Estimates from a network trained on simulations for known or invented materials (not calculations).

crystal	functional	volumetric mass density [g cm⁻³]
non-crystalline SiO2–Y2O3 (96.4 mol% SiO2, 3.6 mol% Y2O3)	an ML model of a learned potential	2.35